According to ML-r2SCAN+rVV10 with HSE06 band edges, orthorhombic Sr2Ge(100) on hexagonal ZnO(11-20) has a valence-band offset (Sr2Ge minus ZnO) of 2.51 eV.
According to ML-r2SCAN, Tl in Ti at 800 K has a Gibbs energy of GB segregation of -0.33 eV.
At the ML-r2SCAN+rVV10 with HSE06 band edges level, Pnnm FeSe2(010) on R-3c InF3(0001) shows a valence-band offset (FeSe2 minus InF3) of 5.06 eV.
According to ML-r2SCAN with HSE06's shift, amorphous 46.7HfO2-33.5SiO2-13.8Ta2O5-6Nb2O5 (mol%) (remark: a learned potential made the glass; this method failed a lab check) has a predicted Tauc gap of 4.69 eV.
According to ML-QSGW, RbCu3S2 (C2/m) has a predicted energy gap of 2.20 eV.
According to ML-r2SCAN+rVV10, Re(10-10)/1L ZrS2 has a work of separation without relaxation of 2.69 J/m^2.
At the ML-r2SCAN with HSE06 band edges level, the interface between Y2In and AlGaN2(10-10) (remark: this method failed a lab check) shows a φ_Bn of 1.82 eV.
According to ML-r2SCAN, Cs6BaSrTc4O16 (Immm, #71) has a bulk modulus B of 42.5 GPa.
At the ML-r2SCAN level, crystalline Ta3Ru in contact with a-Al2O3, with 4.5 interfacial O atoms per nm² (remark: a learned potential made the glass) shows an ideal work of separation with unrelaxed surfaces of 2.37 J/m^2.
At the ML-GW (G0W0 from r2SCAN) level, KYZr2Te6 (P-31m, #162) shows a predicted energy gap of 1.39 eV.
According to ML-r2SCAN, Cs4Ba2IrSF9 (I-4, #82) has a ΔH_f of -2.97 eV/atom.
At the ML-r2SCAN+rVV10 with HSE06 band edges level, TaC(100)/1L BiOCl (remark: this method failed a lab check) shows a φ_Bn of -0.49 eV.
According to ML-r2SCAN, the interface between Nb3Pb and SiGe(001) has an energy per unit interface area of 0.40 J/m^2.
At the ML-r2SCAN level, Sc(AlH4)3 (Fm-3c, #226) shows a hole effective mass of 0.86 m₀.
According to ML-HSE06, ThMgTlCuSe3S (P-1, #2) has a predicted energy gap of 2.24 eV.
According to ML-r2SCAN+rVV10, Ra2NiO3 (001) (Immm, #71) has an E_vac − E_VBM of 2.07 eV.